| formula | space group | method | lowest plasmon [eV] |
|---|---|---|---|
| TiMn$_{6}$Si$_{3}$Ge$_{3}$ | P6/mmm | ML-DFT (r2SCAN) | 19.6 |